Estimates for ideal, clean interfaces

compound  theory  remark  work of separation [J/m²]
film of NdGa2(0001) on Pt3Si(11-1)  ML-r2SCAN+rVV10  -  3.7
film of HfB12(100) on Ir(100)  ML-r2SCAN+rVV10  -  6.26
film of Au(110) on Cu3PSe4(110)  ML-r2SCAN+rVV10  this method failed a lab check: work of separation  0.89
Li(110)/rhombohedral MoB2-type MoB2(01−12) interface  ML-r2SCAN+rVV10  this method has passed no lab check, and failed one on pairs that react  2.98
P63/mcm Ti5Si3(10-10) on Pm-3m VTc(110)  ML-r2SCAN+rVV10  -  5.49
film of RbTmS2(0001) on Al4C3(0001)  ML-r2SCAN+rVV10  -  0.21
P6/mmm YCo5(10-10) on Fm-3m NbN(100)  ML-r2SCAN+rVV10  -  3.17
Ni(001)/zircon-type YVO4(100) interface  ML-r2SCAN+rVV10  this method failed a lab check: a work of adhesion's change between two substrates  1.21
film of Cu(100) on BaGeF6(10-10)  ML-r2SCAN+rVV10  this method failed a lab check: work of separation  0.37
film of Ti8C5(01-12) on BiInO3(110)  ML-r2SCAN+rVV10  this method failed a lab check: work of separation  2.42
P4/mmm TiAl(101) on R-3m MgB9N(0001)  ML-r2SCAN+rVV10  this method failed a lab check: work of separation  4.23
film of AuSn(10-10) on CaB2O4(001)  ML-r2SCAN+rVV10  this method failed a lab check: work of separation  0.42
film of BaAu2O4(100) on Ba2ZnAs2(010)  ML-r2SCAN+rVV10  -  1.79
film of SnSe2(0001) on tetragonal BaTiO3(100)  ML-r2SCAN+rVV10  -  0.51
film of Th(110) on cubic CdSe(110)  ML-r2SCAN+rVV10  this method failed a lab check: work of separation  2.02
film of Nb6C5(110) on Ta3N5(001)  ML-r2SCAN+rVV10  this method failed a lab check: work of separation  3.63